Surrogate-model predictions

monoclinic HfO2, P_Hf-S_O complex by estimated HSE06 → binding energy (positive if they attract) (P_Hf(+1) + S_O(0) → P_Hf–S_O(+1)) 1.78 eV